- Fe₃Cu₄Ga (P4/mmm): ML-r2SCAN meta-GGA imaginary part of the dielectric constant due to interband transitions at 0.5 eV 60